Properties predicted by machine learning for real and hypothetical materials

crystal & space group & system & method & remark & transition level above valence band (0/-1) [eV] \\
\hline
BZO & I4/mcm & substitutional La on the Zr site & ML-HSE & further charges may be stable & 0.61 \\
BVO & P2$_1$/c & vanadium-on-Bi antisite & ML-r2SCAN with HSE06 band edges & further charges may be stable & 2.98 \\